Sn2Ag7Zn2Ca8 [P-6] by ML-DFT (r2SCAN) -> predicted VBM–CBM gap 0.00 eV
CaYFe7Ni3 [R-3m] by ML-DFT (r2SCAN) -> incompressibility 118 GPa
Cs4MgGa3Ti3O12(AsO4) [P21], neutral O vacancy, O-rich by ML-hybrid DFT (HSE06) -> defect formation enthalpy ΔHf 2.17 eV
CaAs2O6 [P-31m], substitutional sulfur on the arsenic site by ML-r²SCAN with HSE06 band edges (remark: further charges may be stable) -> (0/+) charge transition level above the VBM 4.31 eV
Li2MgSi [P-43m], interstitial Li by ML-hybrid DFT (HSE06) (remark: further charges may be stable) -> (0/+) charge transition level above the VBM 0.46 eV
P213 OsSi(110) on P63/mmc MoSe2(0001) by ML-r²SCAN+rVV10 with HSE06 band edges -> hole barrier from OsSi into MoSe2 0.53 eV
YRb2KO3 [Pnma], (010)-oriented surface, from the bulk band edges by ML-hybrid DFT (HSE06) -> ionization potential 3.42 eV
Sn2BeMgSb4 [I-4] by ML-r²SCAN and r²SCAN+rVV10 -> ε∞ 13.8